{"formula": "Sc impurity in W at T = 600 K", "xc": "ML-r2SCAN meta-GGA", "free energy of solute segregation to grain boundaries [eV]": -0.73}
{"formula": "Ti in Pt at 900 K", "xc": "ML-r2SCAN meta-GGA", "free energy of solute segregation to grain boundaries [eV]": 0.04}
{"formula": "N impurity in W at T = 450 K", "xc": "ML-r2SCAN meta-GGA", "free energy of solute segregation to grain boundaries [eV]": -2.88}
{"formula": "Cu in Ti at 600 K", "xc": "ML-r2SCAN meta-GGA", "free energy of solute segregation to grain boundaries [eV]": -0.40}
{"formula": "Au impurity in Al at T = 500 K", "xc": "ML-r2SCAN meta-GGA", "free energy of solute segregation to grain boundaries [eV]": -0.45}
{"formula": "Pb impurity in Pd at T = 900 K", "xc": "ML-r2SCAN meta-GGA", "free energy of solute segregation to grain boundaries [eV]": -0.31}
{"formula": "F impurity in Cu at T = 400 K", "xc": "ML-r2SCAN meta-GGA", "free energy of solute segregation to grain boundaries [eV]": -1.01}
{"formula": "Mo impurity in Ru at T = 600 K", "xc": "ML-r2SCAN meta-GGA", "free energy of solute segregation to grain boundaries [eV]": -0.15}
{"formula": "N impurity in Rh at T = 600 K", "xc": "ML-r2SCAN meta-GGA", "free energy of solute segregation to grain boundaries [eV]": -0.90}
{"formula": "La impurity in Al at T = 850 K", "xc": "ML-r2SCAN meta-GGA", "free energy of solute segregation to grain boundaries [eV]": -1.79}
{"formula": "Au impurity in Ni at T = 900 K", "xc": "ML-r2SCAN meta-GGA", "free energy of solute segregation to grain boundaries [eV]": -0.59}
{"formula": "F impurity in Al at T = 650 K", "xc": "ML-r2SCAN meta-GGA", "free energy of solute segregation to grain boundaries [eV]": -0.74}
{"formula": "Fe impurity in Ta at T = 600 K", "xc": "ML-r2SCAN meta-GGA", "free energy of solute segregation to grain boundaries [eV]": -0.92}
{"formula": "Pt in Rh at 700 K", "xc": "ML-r2SCAN meta-GGA", "free energy of solute segregation to grain boundaries [eV]": -0.22}
{"formula": "Tl in Ag at 550 K", "xc": "ML-r2SCAN meta-GGA", "free energy of solute segregation to grain boundaries [eV]": -0.25}
{"formula": "Bi impurity in Ta at T = 400 K", "xc": "ML-r2SCAN meta-GGA", "free energy of solute segregation to grain boundaries [eV]": -0.77}
{"formula": "Bi in Cu at 400 K", "xc": "ML-r2SCAN meta-GGA", "free energy of solute segregation to grain boundaries [eV]": -1.05}
{"formula": "Zr impurity in Ni at T = 650 K", "xc": "ML-r2SCAN meta-GGA", "free energy of solute segregation to grain boundaries [eV]": -1.13}
{"formula": "Y impurity in Ta at T = 600 K", "xc": "ML-r2SCAN meta-GGA", "free energy of solute segregation to grain boundaries [eV]": -0.96}
{"formula": "P impurity in Cu at T = 900 K", "xc": "ML-r2SCAN meta-GGA", "free energy of solute segregation to grain boundaries [eV]": -0.83}
{"formula": "Y impurity in Ag at T = 650 K", "xc": "ML-r2SCAN meta-GGA", "free energy of solute segregation to grain boundaries [eV]": -0.39}
{"formula": "V impurity in Ni at T = 650 K", "xc": "ML-r2SCAN meta-GGA", "free energy of solute segregation to grain boundaries [eV]": -0.19}
{"formula": "Rh impurity in Al at T = 750 K", "xc": "ML-r2SCAN meta-GGA", "free energy of solute segregation to grain boundaries [eV]": -0.51}
{"formula": "N impurity in Cu at T = 900 K", "xc": "ML-r2SCAN meta-GGA", "free energy of solute segregation to grain boundaries [eV]": -0.56}
{"formula": "O in Ru at 850 K", "xc": "ML-r2SCAN meta-GGA", "free energy of solute segregation to grain boundaries [eV]": -1.41}
{"formula": "Au impurity in Ni at T = 600 K", "xc": "ML-r2SCAN meta-GGA", "free energy of solute segregation to grain boundaries [eV]": -0.61}
{"formula": "Ir in Ni at 550 K", "xc": "ML-r2SCAN meta-GGA", "free energy of solute segregation to grain boundaries [eV]": -0.21}
{"formula": "O in Ta at 450 K", "xc": "ML-r2SCAN meta-GGA", "free energy of solute segregation to grain boundaries [eV]": -1.41}
{"formula": "Au impurity in Pt at T = 900 K", "xc": "ML-r2SCAN meta-GGA", "free energy of solute segregation to grain boundaries [eV]": -0.14}
{"formula": "Te impurity in Pt at T = 600 K", "xc": "ML-r2SCAN meta-GGA", "free energy of solute segregation to grain boundaries [eV]": -0.75}
{"formula": "Mg impurity in Ag at T = 600 K", "xc": "ML-r2SCAN meta-GGA", "free energy of solute segregation to grain boundaries [eV]": -0.14}
{"formula": "Hf impurity in Ta at T = 550 K", "xc": "ML-r2SCAN meta-GGA", "free energy of solute segregation to grain boundaries [eV]": -0.45}